Rough figures, taken from calculations and perturbed at random.

In the approximate HSE06 description of the Ge-C pair (Ge_Zr–C_O) in monoclinic zirconium dioxide (P21/c, #14), the metastable transition level below conduction band (+1/0) is 2.10 eV.
Based on approximate HSE06, the metastable transition level below conduction band (-2/-3) for the Ta-F pair (Ta_Hf–F_O) in ordered Hf0.5Zr0.5O2 (Pc, #7, long-range-ordered alloy) is estimated at about 0.94 eV.
With the approximate HSE06 functional, the metastable transition level below conduction band (+1/0) for the H-Mg pair (H_i–Mg_Hf) in ferroelectric orthorhombic hafnia (remark: the host may rearrange around Mg_Hf–H_i(+1)) works out to 4.93 eV.
Turning to the Cu-Al pair (Cu_i–Al_Hf) in monoclinic hafnia, the approximate HSE06 metastable transition level below conduction band (-1/-2) amounts to about 1.3 eV.
Approximate HSE06 | the S-Nb pair (S_O–Nb_Hf) in monoclinic hafnia (remark: Nb_Hf–S_O(+7) may not be converged; a level of Nb_Hf–S_O may be missing) | metastable transition level below conduction band (+7/+6) | 4.44 eV
Applied to the Ti-Sn pair (Ti_Hf–Sn_Hf) in monoclinic hafnia, approximate HSE06 gives the metastable transition level below conduction band (-1/-2) as about 1.20 eV.
If you need the metastable transition level below conduction band (+4/+3) for the H-C pair (H_i–C_O) in polar orthorhombic hafnia (Pca21, #29), approximate HSE06 gives about 4.56 eV.
The metastable transition level below conduction band (+4/+3) obtained with approximate HSE06 for the Ta-Cl pair (Ta_Zr–Cl_O) in monoclinic zirconium dioxide is about 4.9 eV.
[approximate HSE06] The metastable transition level below conduction band (+2/+1) for the Cl-Bi pair (Cl_i–Bi_Si) in silicon (remark: Bi_Si–Cl_i(+2) is lower with its parts further apart) is about 0.79 eV.
For the vacancy-Y pair (Va_O–Y_Zr) in zirconium silicate (I41/amd, #141), approximate HSE06 gives the metastable transition level below conduction band (+1/0) as about 2.7 eV.
The approximate HSE06 value of the metastable transition level below conduction band (-1/-2) for the H-vacancy pair (H_i–Va_Ca) in cubic calcium fluoride is about 1.3 eV.
For Li on Be's site next to interstitial H in wurtzite BeO (P63mc), the approximate HSE06 metastable transition level below conduction band (0/-1) is 2.58 eV.
For C on O's site next to Y on Hf's site in monoclinic HfO2 (P21/c) (remark: C_O–Y_Hf(+5) has rearranged away from the named sites; C_O–Y_Hf(+5) may not be converged), approximate HSE06 gives the metastable transition level below conduction band (+5/+4) as 2.61 eV.
Using approximate HSE06, we find that the metastable transition level below conduction band (+3/+2) for S on O's site next to a vacancy of O in monoclinic HfO2 (P21/c) (remark: a level of S_O–v_O may be missing) is about 4.66 eV.
Our approximate HSE06 estimate of the metastable transition level below conduction band (+1/0) for the vacancy-Al pair (Va_In–Al_Zn) in IGZO (P2/m, #10, long-range-ordered alloy) (remark: Al_Zn–v_In(+1) can rearrange into a lower defect; the host may rearrange around Al_Zn–v_In(+1); Al_Zn–v_In(0) can rearrange into a lower defect; Al_Zn–v_In can rearrange into a lower defect) is 1.82 eV.
In the approximate HSE06 description of the H-vacancy pair (H_i–Va_As) in gallium arsenide (remark: v_As–H_i can rearrange into a lower defect), the metastable transition level below conduction band (+1/0) is about 1.01 eV.
